Surrogate-model predictions

Calculations on F-43m BP(110) on P42/mnm MgTa2O6(100) with estimated r²SCAN+rVV10 yield an ideal work of separation (W_sep) of 2.72 J m⁻².
With estimated r²SCAN+rVV10, we obtain for Fm-3m La(111) on P-3m1 CaCd2As2(0001) (remark: this method failed a lab check: work of separation) an ideal work of separation (W_sep) of 1.85 J m⁻².
Calculations on a NbP (001) (I41md)/ScRh3 (110) (Pm-3m) junction with estimated r²SCAN+rVV10 yield an ideal work of separation (W_sep) of 4.78 J m⁻².
Calculations on Fd-3m LuIr2(110) on Cc Ga2Se3(010) with estimated r²SCAN+rVV10 (remark: this method failed a lab check: work of separation) yield an ideal work of separation (W_sep) of 2.26 J m⁻².
Calculations on a LaMg2 (100) (Fd-3m)/NdZn (111) (Pm-3m) junction with estimated r²SCAN+rVV10 yield an ideal work of separation (W_sep) of 2.09 J m⁻².
With estimated r²SCAN+rVV10, we obtain for a film of Li (110) on Ta-ended Ta2N (0001) (ε-Fe2N structure) (remark: this method has passed no lab check, and failed one on pairs that react) a separation work of 2.26 J m⁻².
With estimated r²SCAN+rVV10, we obtain for an InGaO3 (11-20) (P63/mmc)/InGaP2 (100) (P-4m2) [zincblende (110)] junction an ideal work of separation (W_sep) of 1.18 J m⁻².
With estimated r²SCAN+rVV10, we obtain for a film of K (110) on Al-ended Ti2AlN (0001) (211 MAX structure) (remark: this method has passed no lab check, and failed one on pairs that react) a separation work of 0.84 J m⁻².
Calculations on a Ta4AlC3 (0001) (P63/mmc)/BaCu2Se2 (101) (Pnma) junction with estimated r²SCAN+rVV10 (remark: this method failed a lab check: work of separation) yield an ideal work of separation (W_sep) of 2.61 J m⁻².
With estimated r²SCAN+rVV10, we obtain for a film of Pb (111) on CoO-ended PtCoO2 (01−11) (delafossite structure) (remark: this method has passed no lab check, and failed one on pairs that react) a separation work of 1.67 J m⁻².
Calculations on a ScAl3 (110) (Pm-3m)/Bi (0001) (R-3m) junction with estimated r²SCAN+rVV10 yield an ideal work of separation (W_sep) of 1.01 J m⁻².
With estimated r²SCAN+rVV10, we obtain for a Hf3Al3C5 (0001) (P63/mmc)/RbErO2 (10-14) (R-3m) junction (remark: this method failed a lab check: work of separation) an ideal work of separation (W_sep) of 1.44 J m⁻².
With estimated r²SCAN+rVV10, we obtain for a Re (0001) (P63/mmc)/ScAlO3 (100) (Pnma) junction (remark: this method failed a lab check: work of separation) an ideal work of separation (W_sep) of 1.73 J m⁻².
Calculations on a SrAg5 (0001) (P6/mmm)/MgB9N (0001) (R-3m) junction with estimated r²SCAN+rVV10 (remark: this method failed a lab check: work of separation) yield an ideal work of separation (W_sep) of 1.93 J m⁻².
With estimated r²SCAN+rVV10, we obtain for a film of TiAl (101) on CoSi (001) (FeSi structure) (remark: this method has passed no lab check, and failed one on pairs that react) a separation work of 3.74 J m⁻².
With estimated r²SCAN+rVV10, we obtain for a LaPd3 (110) (Pm-3m)/TiPtGe (110) (F-43m) junction (remark: this method failed a lab check: work of separation) an ideal work of separation (W_sep) of 3.39 J m⁻².
With estimated r²SCAN+rVV10, we obtain for a film of CuZn (110) on B-ended YB2 (0001) (aluminium diboride structure) (remark: this method has passed no lab check, and failed one on pairs that react) a separation work of 3.99 J m⁻².
Calculations on a NdScO3 (100) (Pnma)/WS2 (0001) (P63/mmc) junction with estimated r²SCAN+rVV10 yield an ideal work of separation (W_sep) of 0.49 J m⁻².
With estimated r²SCAN+rVV10, we obtain for a ScB12 (111) (Fm-3m)/Ga (001) (Cmce) junction an ideal work of separation (W_sep) of 2.44 J m⁻².
Calculations on a ScNi2 (100) (Fd-3m)/ZrS (001) (P4/nmm) junction with estimated r²SCAN+rVV10 yield an ideal work of separation (W_sep) of 1.87 J m⁻².
With estimated r²SCAN+rVV10, we obtain for an Ag (110) (Fm-3m)/K3As (0001) (P63/mmc) junction (remark: this method failed a lab check: work of separation) an ideal work of separation (W_sep) of 0.84 J m⁻².
Calculations on an AuSn (10-11) (P63/mmc)/AlTi4N3 (0001) (P63/mmc) junction with estimated r²SCAN+rVV10 yield an ideal work of separation (W_sep) of 3.39 J m⁻².
Calculations on an AgBr (111) (Fm-3m)/TiS2 (0001) (P-3m1) junction with estimated r²SCAN+rVV10 yield an ideal work of separation (W_sep) of 0.51 J m⁻².
Calculations on a TbAs (100) (Fm-3m)/NbFeSb (110) (F-43m) junction with estimated r²SCAN+rVV10 (remark: this method failed a lab check: work of separation) yield an ideal work of separation (W_sep) of 1.78 J m⁻².
With estimated r²SCAN+rVV10, we obtain for R-3m SrSn2As2(0001) on Fm-3m BaF2(110) (remark: this method failed a lab check: work of separation) an ideal work of separation (W_sep) of 0.2 J m⁻².
Calculations on a film of Rh (001) on LiYF4 (101) (scheelite structure) with estimated r²SCAN+rVV10 (remark: this method failed a lab check: a work of adhesion's change between two substrates) yield a separation work of 0.63 J m⁻².
Calculations on a CrB4 (001) (Pnnm)/TaN (10-10) (P-6m2) junction with estimated r²SCAN+rVV10 yield an ideal work of separation (W_sep) of 2.82 J m⁻².
With estimated r²SCAN+rVV10, we obtain for a Co2MnSi (110) (Fm-3m)/ZrMo2O8 (001) (C2/c) junction (remark: this method failed a lab check: work of separation) an ideal work of separation (W_sep) of 1.25 J m⁻².
Calculations on a TaP (101) (I41md)/Na (110) (Im-3m) junction with estimated r²SCAN+rVV10 yield an ideal work of separation (W_sep) of 1.77 J m⁻².
With estimated r²SCAN+rVV10, we obtain for Pbca HfO2(010) on C2/c YNbO4(010) an ideal work of separation (W_sep) of 2.72 J m⁻².
Calculations on a LaSn3 (100) (Pm-3m)/NiSb (0001) (P63/mmc) junction with estimated r²SCAN+rVV10 yield an ideal work of separation (W_sep) of 2.68 J m⁻².
Calculations on a Ni2In3 (10-10) (P-3m1)/Ge (110) (Fd-3m) junction with estimated r²SCAN+rVV10 (remark: this method failed a lab check: work of separation) yield an ideal work of separation (W_sep) of 2.06 J m⁻².